Estimates, from a fitted model

For each compound: ML-estimated melting point T_m [kelvins]; ML-estimated heat of formation [eV/atom]; ML-estimated volume per atom [Å³ per atom]; ML-estimated thermal conductivity [W/(cm K)]
hafnium tetrabromide [I4$_1$/amd] is 700, -1.57, 32, 0.008
S$_4$Bi$_2$O$_{15}$ [P-1] is 790, -1.41, 13.6, 0.015
LuCu is 1400, -0.24, 19.5, 0.43
K$_4$Cd$_{0.6}$Hg$_{0.4}$P$_2$ is 950, -0.47, 36, 0.012
HgPbI3Cl is 570, -0.59, 37, 0.0028
NdLuO$_3$ is 2500, -3.83, 14.2, 0.024
OAs is 640, -1.04, 17.4, 0.037
Tl$_9$BiS$_6$ is 760, -0.35, 28, 0.0042
Ho$_4$TeO$_8$ is 2100, -3.30, 14.0, 0.015
Mn$_3$C$_2$ is 1700, -0.11, 9.1, 0.13